CuPt in P4/mmm, no. 123, (0 0 1) surface plane; an ML model of the study of adsorption in HSE06 (starting from r2SCAN's structures); H adsorption energy (HSE06): -0.50 eV
Sr<sub>2</sub>Au<sub>6</sub>Si in Fm-3m, no. 225, (1 1 1) surface plane; ML-r2SCAN meta-GGA; E<sub>ad</sub> of H using r²SCAN: -0.12 eV
Au3Ta7N12 in C2/m, (110) surface; an ML model of the study of adsorption in HSE06+D4 (starting from r2SCAN's structures); ΔE<sub>ads</sub> of H (HSE06-D4): -0.69 eV
MnCo<sub>5</sub> in Amm2, no. 38, (1 0 0) surface plane; ML-RPBE; RPBE adsorption energy of O: -0.31 eV
Li<sub>5</sub>La<sub>13</sub>Mg<sub>9</sub>Sn<sub>4</sub> in P4mm, no. 99, (1 0 3) surface plane; ML-r2SCAN meta-GGA; E<sub>ad</sub> of F using r²SCAN: -3.16 eV
KMg<sub>2</sub>Br<sub>5</sub> in I4/mcm, no. 140, (1 0 1) surface plane; an ML model of the study of adsorption in HSE06 (starting from r2SCAN's structures); CH<sub>3</sub> adsorption energy (HSE06): 1.95 eV
Sr<sub>3</sub>VSb<sub>3</sub> in P-1, no. 2, (2 1 -1) surface plane; ML-RPBE; RPBE adsorption energy of C: 3.43 eV
TiNiIn in I4mm, (211) surface; an ML model of the study of adsorption in HSE06 (starting from r2SCAN's structures); O adsorption energy (HSE06): -2.00 eV
LaAgSn in P6<sub>3</sub>mc, no. 186, (20-21) surface plane; an ML model of the study of adsorption in HSE06+D4 (starting from r2SCAN+rVV10's structures); HSE06-D4 adsorption energy of CO: -1.43 eV
YCu2Ga2 in I4/mmm, (101) surface; ML-RPBE; RPBE adsorption energy of O: -1.43 eV
ruthenium(IV) oxide (RuO<sub>2</sub>) in Pnnm, no. 58, (2 0 1) surface plane; an ML model of the study of adsorption in HSE06+D4 (starting from r2SCAN+rVV10's structures); ΔE<sub>ads</sub> of S (HSE06-D4): -0.13 eV
DyZrSb in I4/mmm, no. 139, (1 0 3) surface plane; an ML model of the study of adsorption in HSE06+D4 (starting from r2SCAN's structures); ΔE<sub>ads</sub> of H (HSE06-D4): -1.39 eV
ZnB2Se4 in I-4, No. 82, (211) face; ML-RPBE; RPBE adsorption energy of S: 0.28 eV
La<sub>3</sub>Ir<sub>2</sub>Ga<sub>2</sub> in Pbcm, no. 57, (1 0 0) surface plane; ML-r2SCAN meta-GGA; E<sub>ad</sub> of F using r²SCAN: -2.88 eV
ordered Ga<sub>0.5</sub>Al<sub>0.5</sub>BAs<sub>2</sub> in I-4, no. 82, (1 0 2) surface plane; ML-RPBE; RPBE adsorption energy of N: 0.55 eV
CrAlVO<sub>4</sub> in P4<sub>1</sub>22, no. 91, (1 0 0) surface plane; ML-RPBE; RPBE adsorption energy of N: -0.38 eV
Mn<sub>3</sub>In<sub>2</sub> in P6<sub>3</sub>/mmc, no. 194, (0001) surface plane; ML-r2SCAN meta-GGA; E<sub>ad</sub> of H using r²SCAN: -0.71 eV
TaAuZn<sub>4</sub> in P6/mmm, no. 191, (10-13) surface plane; an ML model of the study of adsorption in HSE06 (starting from r2SCAN's structures); CO adsorption energy (HSE06): -1.67 eV
In<sub>5</sub>CoSe<sub>8</sub>S<sub>2</sub> in P-3m1, no. 164, (01-12) surface plane; ML-r2SCAN meta-GGA; E<sub>ad</sub> of F using r²SCAN: 0.08 eV
HfSnPd4Rh2 in P4/mmm, (112) surface; ML-RPBE; RPBE adsorption energy of H: -0.61 eV
ordered HfSn<sub>0.5</sub>Si<sub>0.5</sub> in P6<sub>3</sub>/mmc, no. 194, (10-10) surface plane; ML-BEEF-vdW, on RPBE's structures; E<sub>ads</sub>(O) from BEEF-vdW: -1.85 eV
GdNiGa<sub>3</sub>Ge in I4mm, no. 107, (1 0 1) surface plane; an ML model of the study of adsorption in HSE06+D4 (starting from r2SCAN's structures); ΔE<sub>ads</sub> of O (HSE06-D4): -1.12 eV
BaIr2Si2 in I4/mmm, (001) surface; ML-RPBE; RPBE-calculated adsorption energy E<sub>ads</sub> for OH: -1.21 eV
LiPd2Al in I4/mmm, (001) surface; an ML model of the study of adsorption in HSE06 (starting from r2SCAN's structures); F adsorption energy (HSE06): -1.65 eV